amorphous (SiO2)0.617(Na2O)0.235(CaO)0.148 | ML-r²SCAN+rVV10 (remark: a learned potential made the glass) | mean number of nearest neighbours around a cation: 4.63
Ca(OH)F (space group P212121) | ML-HSE06 | estimated spin-orbit-corrected direct band-gap energy: 7.28 eV
ScNi2Bi (space group P6_3/mmc) | ML-r2SCAN | cohesive energy per atom with spin-orbit coupling (SOC): 4.05 eV per atom
CdSe (space group P6_3mc) | ML-r²SCAN and r²SCAN+rVV10 | α_el: 8.8 Å³ per formula unit
triclinic Ca5(AsO4)3F apatite | ML-r²SCAN + spin-orbit coupling | r²SCAN bandgap including SOC: 4.98 eV
Cu89B6C5 glass (at.%) | ML-r2SCAN (remark: a learned potential made the glass) | mean nearest-neighbour bond distance: 2.483 Å
Sc7Ir2S2 (space group Imm2) | ML-r2SCAN | density of states at the Fermi level: 0.563 per eV per atom
amorphous HfO2–SiO2–ZrO2 (45 mol% HfO2, 38 mol% SiO2, 17 mol% ZrO2) | ML-r²SCAN+rVV10 (remark: a learned potential made the glass) | mean number of nearest neighbours around a cation: 5.35